Learned estimates of DFT results for materials that may not exist.

| crystal | space group | system | functional | remark | result |
|---|---|---|---|---|---|
| film of palladium(111) on calcium tungstate (112) | - | - | ML-r2SCAN+rVV10 with HSE06 band edges | - | n-SBH 2.00 eV |
| Np3IrS2 | I4/mmm | - | ML-r²SCAN | - | intraband plasma frequency 2.32 eV |
| Sr2Zr3O8 | C2/m | La on Sr's site | ML-r2SCAN with HSE06 band edges | further charges may be stable | (+/0) CTL above the VBM 5.00 eV |
| AlAs0.25P0.75/Cd0.25Mg0.75S0.75Se0.25 on GaAs(110) | - | - | ML-HSE06 with spin–orbit coupling | this method failed a lab check | conduction band offset of Cd0.25Mg0.75S0.75Se0.25 with respect to AlAs0.25P0.75 0.04 eV |
| B2O6Sr2Zn | C2/m, monoclinic | - | ML-DD-RSH-CAM with spin-orbit coupling | - | predicted band gap 7.85 eV |
| CsInSb4 | Pmm2 | - | ML-r²SCAN | - | bulk modulus K 20.5 GPa |
| stack of two Sc3Se2 monolayers | - | - | ML-r2SCAN+rVV10 | this method failed a lab check | ideal work of separation 0.392 J/m² |
| Zn15PtMo16O48 | P1 | (112) surface | ML-r²SCAN | - | γ_surf 1.19 J/m² |